Machine-learning estimates for real and hypothetical materials (not calculations)

Mg3Cu18RhAu (P-6m2) by ML-r2SCAN => plasma frequency 5.34 eV
ZnF2(100) [P4_2/mnm]/HfB2(10-11) [P6/mmm] stack by ML-r2SCAN+rVV10 (remark: this method failed a lab check) => work of separation 1.88 J/m²
Cu(111) on GaPO4(01−12) (berlinite structure) by ML-r2SCAN+rVV10 with HSE06 band edges => electron barrier 2.51 eV
a-Fe62Zr26Nb3P9 by ML-r2SCAN (remark: a learned potential made the glass) => density 7.15 g/cm³
CrTi2O5 (C2/c) by ML-r2SCAN => shear modulus 96 GPa
amorphous La53Al32Hf15 oxide by ML-r2SCAN+rVV10 (remark: a learned potential made the glass) => formation energy -3.61 eV/atom
Sr4Sn9Se8S8 (P21) by ML-r2SCAN+rVV10 => shear modulus 18.6 GPa
ZrFe2Sb2 (I4/mmm) by ML-r2SCAN => shear modulus 25.4 GPa
I4/mcm W5Si3(110) on Fd-3m Si(100) by ML-r2SCAN+rVV10 with HSE06 band edges (remark: this method failed a lab check) => electron barrier 0.56 eV
FeSi(110) [P2_13]/V2O5(001) [P2_1/m] heterostructure by ML-r2SCAN+rVV10 with HSE06 band edges => valence offset (film less substrate) 1.85 eV
B2ZrN3 (P-3m1), (10-13) surface by ML-r2SCAN => surface energy 1.01 J/m2
Ba6Sb2O11 (P1) by ML-HSE06 => predicted band gap 4.65 eV